formula & functional & remark & electron barrier [eV] \\
\hline
TiS2/1L-MoSSe (Se side down) junction & ML-r2SCAN+rVV10 with HSE06 band edges & this method failed a lab check & 1.81 \\
monolayer HfS2 on PtTe & ML-r2SCAN+rVV10 with HSE06 band edges & this method failed a lab check & 0.28 \\
NbC(100)/1L-GeS junction & ML-r2SCAN+rVV10 with HSE06 band edges & this method failed a lab check & 0.56 \\
Ti(10-11)/1L-BiOCl junction & ML-r2SCAN+rVV10 with HSE06 band edges & this method failed a lab check & 0.50 \\